Estimated by a model fitted to DFT

- ZnF2 (110) [P4_2/mnm] on top of NdOCl (001) [P4/nmm]: ML-predicted r²SCAN+rVV10 work of separation 0.68 J m-2
- Be (0001) [P6_3/mmc] on top of V2MoO8 (010) [Cmm2]: ML-predicted r²SCAN+rVV10 (remark: this method failed a lab check: work of separation) work of separation 2.64 J m-2
- Ni3Ge (100) [Pm-3m] on top of YSi2 (001) [I4_1/amd]: ML-predicted r²SCAN+rVV10 work of separation 4.67 J m-2
- TaGe2 (0001) [P6_222] on top of Mg2Si (110) [Fm-3m]: ML-predicted r²SCAN+rVV10 (remark: this method failed a lab check: work of separation) work of separation 1.86 J m-2
- I4/mcm CuAl2(211) on I-42d SiO2(100): ML-predicted r²SCAN+rVV10 (remark: this method failed a lab check: work of separation) work of separation 2.21 J m-2
- LaCd (100) [Pm-3m] on top of ZrAl3 (001) [I4/mmm]: ML-predicted r²SCAN+rVV10 work of separation 2.57 J m-2
- W5Si3 (110) [I4/mcm] on top of Fe3C (010) [Pnma]: ML-predicted r²SCAN+rVV10 work of separation 4.95 J m-2
- VTc (111) [Pm-3m] on top of Sr3GaN3 (0001) [P6_3/m]: ML-predicted r²SCAN+rVV10 (remark: this method failed a lab check: work of separation) work of separation 3.34 J m-2
- Ba2ZnN2 (101) [I4/mmm] on top of NiF2 (110) [P4_2/mnm]: ML-predicted r²SCAN+rVV10 work of separation 0.62 J m-2
- P4/mmm Ba2Nb5O9(001) on I4/m Ta4N5(001): ML-predicted r²SCAN+rVV10 work of separation 3.56 J m-2
- V (100) [Im-3m] on top of ZnTe (100) [F-43m]: ML-predicted r²SCAN+rVV10 (remark: this method failed a lab check: work of separation) work of separation 2.22 J m-2
- Hf (0001) on an Y-terminated YB2 (11−21) (aluminium diboride structure) substrate: ML-predicted r²SCAN+rVV10 (remark: this method has passed no lab check, and failed one on pairs that react) work of separation 2.36 J m-2
- Pd3Sn (111) [Pm-3m] on top of RbNdSe2 (10-14) [R-3m]: ML-predicted r²SCAN+rVV10 (remark: this method failed a lab check: work of separation) work of separation 0.87 J m-2
- Al (100) [Fm-3m] on top of PbCl2 (001) [Pnma]: ML-predicted r²SCAN+rVV10 (remark: this method failed a lab check: work of separation) work of separation 0.42 J m-2
- Sr2TiO4 (110) [I4/mmm] on top of KCuO2 (010) [Cmcm]: ML-predicted r²SCAN+rVV10 work of separation 0.26 J m-2
- Y2C (0001) [R-3m] on top of NbBO4 (100) [I4_1/amd]: ML-predicted r²SCAN+rVV10 (remark: this method failed a lab check: work of separation) work of separation 3.12 J m-2
- P63/mmc Re(10-10) on P-3m1 HfS2(0001): ML-predicted r²SCAN+rVV10 (remark: this method failed a lab check: work of separation) work of separation 1.55 J m-2
- P4/mbm V3B2(110) on Im-3m Mo(100): ML-predicted r²SCAN+rVV10 work of separation 5.19 J m-2
- Imm2 Cu2SnTe3(101) on Pm-3n Nb3Au(111): ML-predicted r²SCAN+rVV10 work of separation 2.87 J m-2
- PtSi (101) [Pnma] on top of HfRu (110) [Pm-3m]: ML-predicted r²SCAN+rVV10 work of separation 3.83 J m-2
- Fm-3m InTe(111) on Pna21 CdP2(100): ML-predicted r²SCAN+rVV10 (remark: this method failed a lab check: work of separation) work of separation 0.67 J m-2
- Pm-3m TbZn(100) on Cmc21 Rb2Se3(010): ML-predicted r²SCAN+rVV10 (remark: this method failed a lab check: work of separation) work of separation 2.24 J m-2
- Pm-3m SrHg(100) on Fm-3m TaN(100): ML-predicted r²SCAN+rVV10 work of separation 1.22 J m-2
- Y5Ge3 (0001) [P6_3/mcm] on top of RbTbSe2 (0001) [R-3m]: ML-predicted r²SCAN+rVV10 (remark: this method failed a lab check: work of separation) work of separation 0.74 J m-2